Properties predicted by machine learning for real and hypothetical materials:

ML-r2SCAN gives Sc8Ta9TcP8Ir14 (Pmma) a DOS(EF) of 0.35 per eV per atom.

ML-r²SCAN+rVV10 shifted to the HSE06 gap gives Rh2GeI8 (C2/m) a static refractive index n(0) of 2.8.